Machine-learning estimates, not calculations

[ML-HSE06] monoclinic ZrO2 [P21/c], In at a site normally held by Zr adjacent to substitutional Cl on the O site (remark: shallow levels aren't counted): transition level above valence band (-1/-2) = 4.99 eV
[ML-estimated HSE06] wurtzite GaN, Mo on the Ga sublattice with the Li-on-Ga substitution as its nearest neighbour (remark: shallow levels aren't counted): transition level above valence band (+2/+1) = 0.26 eV